Estimates for ideal, clean interfaces

P42/mnm V8N(100) on I-42d AgGaTe2(110); surrogate r2SCAN+rVV10 (remark: this method failed a lab check: work of separation); interfacial work of separation 2.6 J/m^2
P4/nmm SnO(001) on I-42m Cu2ZnSiTe4(001); surrogate r2SCAN+rVV10; interfacial work of separation 0.4 J/m^2
tetragonal Nb4N5(001) deposited on tetragonal ZrS(001); surrogate r2SCAN+rVV10; interfacial work of separation 1.6 J/m^2
orthorhombic SrRuO3(010) deposited on orthorhombic BaPd(010); surrogate r2SCAN+rVV10; interfacial work of separation 2.6 J/m^2
P6422 TaSi2(0001) on Pm-3m ScF3(100); surrogate r2SCAN+rVV10 (remark: this method failed a lab check: work of separation); interfacial work of separation 0.8 J/m^2
Fm-3m Pd(100) on I-4 ZnIn2Se4(100); surrogate r2SCAN+rVV10 (remark: this method failed a lab check: work of separation); interfacial work of separation 2 J/m^2
cubic Au(111) deposited on cubic Ta(110); surrogate r2SCAN+rVV10; interfacial work of separation 4.1 J/m^2
cubic ScPtSb(110) deposited on tetragonal AlGaAs2(100) [zincblende (110)]; surrogate r2SCAN+rVV10; interfacial work of separation 1.3 J/m^2
orthorhombic W2C(101) deposited on hexagonal RhTe(10-11); surrogate r2SCAN+rVV10; interfacial work of separation 3.7 J/m^2
cubic LaRh2(110) deposited on cubic ZrCoBi(110); surrogate r2SCAN+rVV10 (remark: this method failed a lab check: work of separation); interfacial work of separation 2.8 J/m^2
tetragonal NbTe4(100) deposited on orthorhombic Ti9Se2(010); surrogate r2SCAN+rVV10; interfacial work of separation 1.7 J/m^2
cubic PbS(110) deposited on tetragonal Tb2O2Te(103); surrogate r2SCAN+rVV10; interfacial work of separation 0.6 J/m^2
hexagonal LiPd(10-11) deposited on orthorhombic BaGeO3(001); surrogate r2SCAN+rVV10 (remark: this method failed a lab check: work of separation); interfacial work of separation 1.3 J/m^2
hexagonal Ti3Se4(10-10) deposited on cubic Cs2PtCl6(110); surrogate r2SCAN+rVV10 (remark: this method failed a lab check: work of separation); interfacial work of separation 1.2 J/m^2
cubic Al(111) deposited on hexagonal InGaO3(0001); surrogate r2SCAN+rVV10 (remark: this method failed a lab check: work of separation); interfacial work of separation 1.8 J/m^2
Pmn21 WTe2(001) on Fm-3m NbN(100); surrogate r2SCAN+rVV10; interfacial work of separation 1 J/m^2
monoclinic TaSb2(10-1) deposited on tetragonal Co2B(211); surrogate r2SCAN+rVV10; interfacial work of separation 2.2 J/m^2
orthorhombic Sc2Te3(001) deposited on tetragonal Rb2HgO2(001); surrogate r2SCAN+rVV10; interfacial work of separation 0.3 J/m^2
Fm-3m BaF2(110) on P21/m PbTi3O7(100); surrogate r2SCAN+rVV10; interfacial work of separation 0.5 J/m^2
Fe(110) on CoSi2(110); surrogate r2SCAN+rVV10 (remark: this method has passed no lab check, and failed one on pairs that react); interfacial work of separation 4 J/m^2
hexagonal NiAs(10-11) deposited on tetragonal V5Si3(110); surrogate r2SCAN+rVV10; interfacial work of separation 3.7 J/m^2
Fm-3m Ir(111) on P43212 Y2Ge2O7(001); surrogate r2SCAN+rVV10 (remark: this method failed a lab check: work of separation); interfacial work of separation 1.2 J/m^2
Cmcm NiB(010) on P-62m Pt2Ge(10-11); surrogate r2SCAN+rVV10; interfacial work of separation 3.2 J/m^2
R-3c InF3(10-11) on P-3m1 MgBr2(0001); surrogate r2SCAN+rVV10; interfacial work of separation 0.2 J/m^2